{"formula": "CuS2(110) [Pa-3] on top of BaZnF4(110) [Cmc21]", "xc": "ML-r2SCAN+rVV10 with HSE06 band edges", "remark": "this method failed a lab check", "Schottky barrier height for electrons [eV]": 3.76}
{"formula": "PbCa2Se4", "sg": "I-42d", "case": "neutral Se vacancy, Se-rich", "xc": "ML-r2SCAN+rVV10", "defect formation enthalpy ΔHf [eV]": 0.86}
{"formula": "PtSn2O6", "sg": "P42/mnm", "case": "at 300 K", "xc": "ML-r²SCAN", "lattice thermal conductivity κl in the absence of isotopic disorder [W/(m K)]": 35}
{"formula": "orthorhombic Zn4Tl2As3Br5", "sg": "Cmm2", "xc": "ML-HSE06 with spin-orbit coupling where it matters, averaged at 300 K", "avg. mh* at the HSE06 level [m₀]": 0.41}
{"formula": "Zr(10-11) [P63/mmc]/NiSi(001) [Pnma] interface", "xc": "ML-r2SCAN+rVV10", "remark": "this method failed a lab check", "interfacial work of separation [J/m^2]": 4.25}
{"formula": "Ag3VSe4", "sg": "Pmn21", "xc": "an ML model of an optimally tuned hybrid", "estimated band gap [eV]": 1.16}
{"formula": "NbGe2–ZnSe(001) interface", "xc": "ML-r²SCAN", "specific interfacial energy [J/m^2]": 1.13}
{"formula": "Ru2MoIn", "sg": "P21/c", "xc": "ML-r²SCAN", "plasma frequency [eV]": 3.23}